A fitted model's guesses for possibly hypothetical materials:

1. AlAs/GaAs₀.₉₃₇₅P₀.₀₆₂₅ heterojunction on Si(001): ML-HSE06 + SOC estimated Eg(second layer) 1.21 eV
2. InP/Zn₀.₂₅Cd₀.₃₁₂₅Mg₀.₄₃₇₅Se heterojunction on InP(001): ML-HSE06 + SOC estimated Eg(second layer) 2.41 eV
3. In₀.₆₂₅Al₀.₃₇₅P/Hg₀.₃₇₅Zn₀.₆₂₅Se heterojunction on MgS₀.₃₁₂₅Se₀.₆₈₇₅(001): ML-HSE06 + SOC estimated Eg(second layer) 1.10 eV
4. Hg₀.₆₂₅Cd₀.₃₇₅Se₀.₃₁₂₅Te₀.₆₈₇₅/Hg₀.₅₆₂₅Cd₀.₄₃₇₅Te heterojunction on InSb(001): ML-HSE06 + SOC estimated Eg(second layer) 0.220 eV
5. Al0.8125Ga0.1875As/In0.1875Al0.3125Ga0.5P on GaAs(001): ML-HSE06 + SOC estimated Eg(second layer) 1.93 eV
6. CdSe₀.₀₆₂₅Te₀.₉₃₇₅/In₀.₁₂₅Al₀.₁₂₅Ga₀.₇₅Sb heterojunction on GaSb(001): ML-HSE06 + SOC estimated Eg(second layer) 0.66 eV
7. Ge0.875Sn0.125/Si0.96875Ge0.03125 on Si(001): ML-HSE06 + SOC estimated Eg(second layer) 1.07 eV
8. Al0.6875Ga0.3125N/In0.125Al0.25Ga0.625N on Al0.8125Ga0.1875N(0001): ML-HSE06 + SOC estimated Eg(second layer) 3.14 eV
9. Al₀.₃₁₂₅Ga₀.₆₈₇₅As/Cd₀.₅Mg₀.₅S heterojunction on Zn₀.₃₇₅Cd₀.₆₂₅Se(001): ML-HSE06 + SOC estimated Eg(second layer) 2.90 eV
10. Si0.28125Ge0.71875/GaAs0.125P0.625Sb0.25 on GaAs(001): ML-HSE06 + SOC estimated Eg(second layer) 1.49 eV
11. Al0.6875Ga0.3125As/ZnSe on GaAs(001): ML-HSE06 + SOC estimated Eg(second layer) 2.32 eV
12. In₀.₃₁₂₅Ga₀.₆₈₇₅As/Hg₀.₅₆₂₅Zn₀.₄₃₇₅Se heterojunction on GaSb(001): ML-HSE06 + SOC estimated Eg(second layer) 0.486 eV
13. Al₀.₄₃₇₅Ga₀.₅₆₂₅N/Mg₀.₁₈₇₅Cd₀.₁₂₅Zn₀.₆₈₇₅O heterojunction on Al₀.₈₁₂₅Ga₀.₁₈₇₅N(0001): ML-HSE06 + SOC estimated Eg(second layer) 2.53 eV
14. In₀.₅₆₂₅Al₀.₄₃₇₅As₀.₀₆₂₅P₀.₉₃₇₅/In₀.₀₆₂₅Ga₀.₉₃₇₅As heterojunction on GaAs(110): ML-HSE06 + SOC estimated Eg(second layer) 1.21 eV
15. In₀.₆₈₇₅Ga₀.₃₁₂₅As₀.₄₃₇₅P₀.₅₆₂₅/Cd₀.₀₆₂₅Mg₀.₉₃₇₅Se heterojunction on InP(001): ML-HSE06 + SOC estimated Eg(second layer) 3.31 eV
16. InP₀.₄₃₇₅Sb₀.₅₆₂₅/In₀.₃₇₅Al₀.₆₂₅As heterojunction on AlSb(110): ML-HSE06 + SOC estimated Eg(second layer) 0.67 eV
17. Ge/AlAs₀.₅₆₂₅P₀.₄₃₇₅ heterojunction on Si₀.₇₅Ge₀.₂₅(001): ML-HSE06 + SOC estimated Eg(second layer) 1.80 eV
18. Zn₀.₅₆₂₅Mg₀.₄₃₇₅S/Si₀.₁₈₇₅Ge₀.₇₅Sn₀.₀₆₂₅ heterojunction on Ge(110): ML-HSE06 + SOC estimated Eg(second layer) 0.70 eV
19. InP/In0.8125Ga0.1875As0.6875P0.3125 on InP(001): ML-HSE06 + SOC estimated Eg(second layer) 0.72 eV
20. In₀.₆₈₇₅Ga₀.₃₁₂₅As₀.₄₃₇₅P₀.₅₆₂₅/In₀.₃₇₅Al₀.₆₂₅As₀.₅₆₂₅Sb₀.₄₃₇₅ heterojunction on GaAs₀.₃₇₅Sb₀.₆₂₅(001): ML-HSE06 + SOC estimated Eg(second layer) 1.30 eV
21. Si₀.₇₅Ge₀.₂₅/AlP₀.₈₇₅Sb₀.₁₂₅ heterojunction on GaAs(110): ML-HSE06 + SOC estimated Eg(second layer) 1.60 eV
22. Al0.1875Ga0.8125As0.5625P0.4375/InP on GaAs(110): ML-HSE06 + SOC estimated Eg(second layer) 1.41 eV
23. Zn₀.₆₈₇₅Cd₀.₃₁₂₅S/GaAs heterojunction on GaAs(001): ML-HSE06 + SOC estimated Eg(second layer) 1.32 eV
24. GaAs/MgS0.9375Te0.0625 on Al0.8125Ga0.1875As(110): ML-HSE06 + SOC estimated Eg(second layer) 3.73 eV